Estimated by a model fitted to DFT

[surrogate r2SCAN+rVV10] B6As (01-12) on Hf2N2S (0001): W_sep = 2 J m-2
[surrogate r2SCAN+rVV10] LaCd (110) on Rh (100): W_sep = 4.1 J m-2